About these data: all values are estimated by a machine-learned model of the named method and are neither calculated nor measured. Some random noise has been added.

Modelling the defect in Si made by adding one copper atom in an interstitial position to the Be3V cluster (remark: all defects neutral) with surrogate DFT-HSE06, one finds that the interstitial-to-cluster binding energy is 2.3 eV.
The table lists the surrogate DFT-HSE06 interstitial binding energy (relative to the existing neutral cluster and a distant neutral interstitial, positive if bound) for the sodium interstitial added to a dopant-vacancy complex of composition As4V in α-germanium as 1.69 eV.
What does surrogate DFT-HSE06 give for the pair binding energy (> 0 is attractive) for neutral defects of a P–Pd defect pair (P_Ge–Pdᵢ) in zinc-blende Si₀.₅Ge₀.₅ (compositionally ordered alloy)? about 0.6 eV.
In this work, the binding energy (positive if they attract) (between neutral defects) for the Au–Nb complex (Au_{i}–Nb_{i}) in zinc blende SiGe (F-43m, long-range-ordered alloy) at the surrogate DFT-HSE06 level is about 1.2 eV.
With exchange and correlation described by surrogate DFT-HSE06, the binding energy (positive if they attract) (between neutral defects) for a pair made of Si-site Ga and Ge-site vanadium in zinc-blende Si0.5Ge0.5 (ordered alloy) is 0.7 eV.
The predicted binding energy of the complex for neutral pair from neutral constituents (positive means attraction) for interstitial F next to interstitial Na in zinc-blende SiGe (F-43m, an ordered alloy), using surrogate DFT-HSE06, is about 1.3 eV.
With surrogate DFT-HSE06, the binding energy (positive if they attract) (between neutral defects) for Cu on Si's site next to Mn on Si's site in diamond cubic Si (Fd-3m) is about 0.71 eV.
Modelling the vacancy-centred NSb2V cluster in diamond-cubic Ge (Fd-3m) with surrogate DFT-HSE06, one finds that the total binding energy (neutral cluster relative to all its separate neutral parts, positive if bound) is 5.1 eV.
The surrogate DFT-HSE06 binding energy (positive if they attract) (between neutral defects) for interstitial Cl next to interstitial Ta in diamond-cubic Ge (Fd-3m) is 0.86 eV.
Density functional theory with surrogate DFT-HSE06 puts the trap binding energy (last interstitial only, all species neutral, positive if trapped) for interstitial nickel held at the dopant-decorated vacancy Sn4V in diamond-cubic Ge (Fd-3m) at 1.6 eV.
The pairing energy (neutral defects, isolated defects minus complex) that surrogate DFT-HSE06 assigns to a defect pair of a S substitutional on Si and an Au substitutional on Ge in zinc blende SiGe (an ordered alloy) is 1.76 eV.
With surrogate DFT-HSE06, the binding energy E_b (positive = bound) for neutral pair from neutral constituents for a substitutional nickel dopant next to a substitutional sodium dopant (Ni_Si–Na_Si) in Si-I is 1.56 eV.
Applied to the (Au$_{Si}$–Zn$_{Ge}$) defect complex in zinc blende Si$_{0.5}$Ge$_{0.5}$ (F$\bar{4}$3m, atomically ordered alloy), surrogate DFT-HSE06 gives the pair binding energy (neutral pair from neutral constituents, energy released on pairing) as 0.8 eV.
With surrogate DFT-HSE06, the binding energy (positive if they attract) (between neutral defects) for a substitutional nitrogen impurity neighboring a substitutional zirconium impurity in germanium is about 2.46 eV.
What does surrogate DFT-HSE06 give for the binding energy (positive if they attract) (between neutral defects) of the germanium-hafnium pair (Ge_Si–Hf_i) in diamond cubic Si (#227)? 0.17 eV.
Question: For diamond-cubic Ge (Fd-3m) containing the silver interstitial attached to a vacancy with one N on neighbouring lattice sites, what is the interstitial binding energy (relative to the existing neutral cluster and a distant neutral interstitial, positive if bound) in surrogate DFT-HSE06? Answer: 3.96 eV.
